Values estimated by a neural network:

We ran ML-r²SCAN+rVV10 on a-Si$_{0.455}$C$_{0.242}$N$_{0.303}$:H (34 at.% H, density 2.007 g/cm³) (remark: a learned potential made the glass) and found that its elastic modulus is 95 GPa.
When amorphous Ga38Ge15In39Te8 is calculated with ML-r²SCAN+rVV10 (remark: a learned potential made the glass), the elastic modulus is 50 GPa.
We ran ML-r²SCAN+rVV10 on a-Se-S-As-Sb (22 at.% S, 13 at.% As and 13 at.% Sb, balance Se) (remark: a learned potential made the glass) and found that its elastic modulus is 15 GPa.
We ran ML-r²SCAN+rVV10 on amorphous tantalum silicon aluminum oxide (Ta$_{0.7}$Si$_{0.15}$Al$_{0.15}$O$_{2.275}$) (remark: a learned potential made the glass) and found that its elastic modulus is 86 GPa.
When amorphous tin silicon gallium oxide (Sn$_{0.66}$Si$_{0.27}$Ga$_{0.07}$O$_{1.965}$) is calculated with ML-r²SCAN+rVV10 (remark: a learned potential made the glass), the elastic modulus is 100 GPa.
When a-Ta-Te-O (cation ratio Ta:Te = 89:11) is calculated with ML-r²SCAN+rVV10 (remark: a learned potential made the glass), the elastic modulus is 87 GPa.
When amorphous In73Zn19W8 oxide is calculated with ML-r²SCAN+rVV10 (remark: a learned potential made the glass), the elastic modulus is 100 GPa.
When a-Si$_{35.4}$Zr$_{3.1}$O$_{30.8}$N$_{30.8}$ is calculated with ML-r²SCAN+rVV10 (remark: a learned potential made the glass), the elastic modulus is 158 GPa.
When amorphous indium zinc hafnium tin oxide (In$_{0.41}$Zn$_{0.37}$Hf$_{0.16}$Sn$_{0.06}$O$_{1.425}$) is calculated with ML-r²SCAN+rVV10 (remark: a learned potential made the glass), the elastic modulus is 110 GPa.
When a-Se-Ge-Te (39 at.% Ge and 18 at.% Te, balance Se) is calculated with ML-r²SCAN+rVV10 (remark: a learned potential made the glass), the elastic modulus is 22 GPa.
We ran ML-r²SCAN+rVV10 on amorphous Al52Se32Te16 (remark: a learned potential made the glass) and found that its elastic modulus is 46 GPa.
We ran ML-r²SCAN+rVV10 on melt-quenched amorphous 51.6SiO2·40.9TeO2·7.5P2O5 (remark: a learned potential made the glass) and found that its elastic modulus is 54 GPa.
We ran ML-r²SCAN+rVV10 on a-ITZO (In:Zn:Sn = 68:23:9) (remark: a learned potential made the glass) and found that its elastic modulus is 108 GPa.
When amorphous Co72B22Ga6 is calculated with ML-r2SCAN (remark: a learned potential made the glass; the modulus is about 15% above a fully relaxed glass's), the elastic modulus is 175 GPa.
When amorphous aluminum yttrium hafnium oxide (Al$_{0.7}$Y$_{0.16}$Hf$_{0.14}$O$_{1.57}$) is calculated with ML-r²SCAN+rVV10 (remark: a learned potential made the glass), the elastic modulus is 143 GPa.
When amorphous tin indium silicon oxide (Sn$_{0.52}$In$_{0.37}$Si$_{0.11}$O$_{1.815}$) is calculated with ML-r²SCAN+rVV10 (remark: a learned potential made the glass), the elastic modulus is 113 GPa.